amorphous P0.56Si0.44O2.28
functional: ML-r2SCAN with HSE06's shift
remark: a learned potential made the glass; this method failed a lab check
refractive index (633 nm): 1.511

amorphous Ti0.68Nb0.18Zn0.14O1.95
functional: ML-r2SCAN with HSE06's shift
remark: a learned potential made the glass; this method failed a lab check
refractive index (633 nm): 2.351

amorphous Hf73Sr17Al10 oxynitride with 50% N
functional: ML-r2SCAN with HSE06's shift
remark: a learned potential made the glass; this method failed a lab check
refractive index (633 nm): 2.320

amorphous Zn0.43In0.4Sn0.17O1.37
functional: ML-r2SCAN with HSE06's shift
remark: a learned potential made the glass; this method failed a lab check
refractive index (633 nm): 2.123